Estimated by a model fitted to DFT

compound & symmetry & system & theory & remark & result \\
\hline
monoclinic ZrO2 & - & Hf substituting for Zr and one Se atom in place of a host O atom side by side & estimated HSE06 & shallow levels aren't counted & energy of the +5/+4 transition above the valence band top 0.19 eV \\
diamond cubic Si & Fd-3m & Si atom at an interstitial site next to a Si atom at an interstitial site & ML-HSE06 & shallow levels aren't counted & transition level above valence band (+1/0) 0.37 eV \\
HfZrO4 & Pc & Re on Hf's site next to Sb on Zr's site, an ordered alloy & estimated HSE06 & shallow levels aren't counted & +1/-1 thermodynamic level (from VBM) 3.89 eV \\
4H-SiC & - & defect pair of a substitutional Co impurity at the Si site and a substitutional vanadium impurity at the Si site & ML-hybrid DFT (HSE06) & shallow levels aren't counted & acceptor level (0/-) above E$_{v}$ 1.43 eV \\
B1 MgO & - & Be on Mg's site next to interstitial Be & surrogate HSE06 & shallow levels aren't counted & transition level above valence band (+1/0) 5.09 eV \\
θ-Al2O3 & - & I atom occupying an O site paired with an extra, interstitial Ni atom & ML-predicted HSE06 & shallow levels aren't counted & position of the +1/-1 level above the VBM 6.05 eV \\
cubic Y2O3 & Ia-3 & one P atom in place of a host Y atom paired with the Y interstitial at nearest-neighbour distance & surrogate HSE06 & shallow levels aren't counted & ε(0/-1) − E_V 4.32 eV \\
wurtzite AlN & - & Lu occupying one Al site directly beside the Sn-on-Al substitution & surrogate HSE06 & shallow levels aren't counted & energy of the +1/-1 transition above the valence band top 4.34 eV \\